{"formula": "hexagonal LiPd(10-10)/tetragonal TiGa3(001), coincidence cell 4", "xc": "ML-r2SCAN+rVV10", "remark": "this method failed a lab check", "work of interfacial separation [J m-2]": 3.37}
{"formula": "tetragonal CrO2(110)/cubic Co2MnSi(110)", "xc": "ML-r2SCAN+rVV10", "remark": "this method failed a lab check", "work of interfacial separation [J m-2]": 2.84}
{"formula": "cubic YNiBi(100)/tetragonal SnO2(100), coincidence cell 2", "xc": "ML-r2SCAN+rVV10", "remark": "this method failed a lab check", "work of interfacial separation [J m-2]": 1.92}
{"formula": "Fm-3m ThO2(110) on Fmmm Cs2P3(001)", "xc": "ML-r2SCAN+rVV10", "remark": "this method failed a lab check", "work of interfacial separation [J m-2]": 0.37}
{"formula": "rhombohedral Ni3Se2(10-11)/trigonal Si3N4(10-10)", "xc": "ML-r2SCAN+rVV10", "remark": "this method failed a lab check", "work of interfacial separation [J m-2]": 1.26}
{"formula": "cubic Laves phase PrPt2(111)/hexagonal CaAgP(10-10)", "xc": "ML-r2SCAN+rVV10", "remark": "this method failed a lab check", "work of interfacial separation [J m-2]": 2.60}
{"formula": "AuCu3-type TmIn3(110)/L12 CuAu3(110)", "xc": "ML-r2SCAN+rVV10", "remark": "this method failed a lab check", "work of interfacial separation [J m-2]": 2.78}
{"formula": "orthorhombic CuTe(001)/cuprite Cu2O(111)", "xc": "ML-r2SCAN+rVV10", "remark": "this method failed a lab check", "work of interfacial separation [J m-2]": 0.68}
{"formula": "cubic Cu3NbS4(110)/cubic C(100)", "xc": "ML-r2SCAN+rVV10", "remark": "this method failed a lab check", "work of interfacial separation [J m-2]": 1.45}
{"formula": "NaTl-type LiGa(111)/hexagonal CdSe(0001)A", "xc": "ML-r2SCAN+rVV10", "remark": "this method failed a lab check", "work of interfacial separation [J m-2]": 1.02}
{"formula": "cubic MgAg(100)/monoclinic ZnWO4(110)", "xc": "ML-r2SCAN+rVV10", "remark": "this method failed a lab check", "work of interfacial separation [J m-2]": 1.63}
{"formula": "P-31m PbSb2O6(10-12) on Cmcm YSi(111)", "xc": "ML-r2SCAN+rVV10", "remark": "this method failed a lab check", "work of interfacial separation [J m-2]": 2.67}
{"formula": "β′-NbRu(101)/rhombohedral RbErS2(0001)", "xc": "ML-r2SCAN+rVV10", "remark": "this method failed a lab check", "work of interfacial separation [J m-2]": 0.34}
{"formula": "cubic DyH2(111)/hexagonal WS2(0001)", "xc": "ML-r2SCAN+rVV10", "remark": "this method failed a lab check", "work of interfacial separation [J m-2]": 0.79}
{"formula": "cubic InSb(110)/tetragonal HgCdTe2(100) [zincblende (110)]", "xc": "ML-r2SCAN+rVV10", "remark": "this method failed a lab check", "work of interfacial separation [J m-2]": 0.87}
{"formula": "cubic ZrN(100)/orthorhombic BaCu2Se2(001)", "xc": "ML-r2SCAN+rVV10", "remark": "this method failed a lab check", "work of interfacial separation [J m-2]": 1.63}
{"formula": "monoclinic TiO(001)/hexagonal ZnO(11-20), coincidence cell 2", "xc": "ML-r2SCAN+rVV10", "remark": "this method failed a lab check", "work of interfacial separation [J m-2]": 2.42}
{"formula": "hexagonal Al5C3N(0001)/hexagonal Mg(0001)", "xc": "ML-r2SCAN+rVV10", "remark": "this method failed a lab check", "work of interfacial separation [J m-2]": 0.75}
{"formula": "hexagonal Zr(10-11)/rhombohedral RbSmO2(0001)", "xc": "ML-r2SCAN+rVV10", "remark": "this method failed a lab check", "work of interfacial separation [J m-2]": 0.26}
{"formula": "hexagonal Mg(10-10)/α-Cr2O3(01-12)", "xc": "ML-r2SCAN+rVV10", "remark": "this method failed a lab check", "work of interfacial separation [J m-2]": 1.69}
{"formula": "R-3m PdCoO2(0001) on P-3m1 BaMg2Bi2(0001), fit 2", "xc": "ML-r2SCAN+rVV10", "remark": "this method failed a lab check", "work of interfacial separation [J m-2]": 3.17}
{"formula": "monoclinic ScTaO4(010)/cubic SrZrO3(100)", "xc": "ML-r2SCAN+rVV10", "remark": "this method failed a lab check", "work of interfacial separation [J m-2]": 2.06}
{"formula": "hexagonal Ti2AlC(0001)/α-BiNbO4(010)", "xc": "ML-r2SCAN+rVV10", "remark": "this method failed a lab check", "work of interfacial separation [J m-2]": 3.50}
{"formula": "cubic MgSe2(100)/tetragonal PtS(112)", "xc": "ML-r2SCAN+rVV10", "remark": "this method failed a lab check", "work of interfacial separation [J m-2]": 0.90}